Calculated results with some random noise added

{"formula": "alpha-Al2O3", "sg": "R-3c", "case": "Y on Al's site next to Zr on Al's site", "xc": "approximate HSE", "remark": "some electrons of Y_Al–Zr_Al(-2) may be the host's own", "E(−1/−2) - E_VBM [eV]": 8.15}
{"formula": "hafnium(IV) oxide (HfO2)", "sg": "Pca2_1, no. 29", "case": "vacancy-nitrogen pair (Vac_{O}–N_{O})", "xc": "approximate HSE", "remark": "a level of N_O–v_O may be missing", "E(+3/+1) - E_VBM [eV]": 2.05}
{"formula": "low quartz (silicon(IV) oxide)", "case": "gallium-carbon pair (Ga_{Si}–C_{O})", "xc": "approximate HSE", "remark": "C_O–Ga_Si can rearrange into a lower defect", "E(−1/−2) - E_VBM [eV]": 6.49}
{"formula": "diamond cubic Si", "sg": "Fd-3m", "case": "Au on Si's site next to B on Si's site", "xc": "approximate HSE", "E(0/−1) - E_VBM [eV]": 1.34}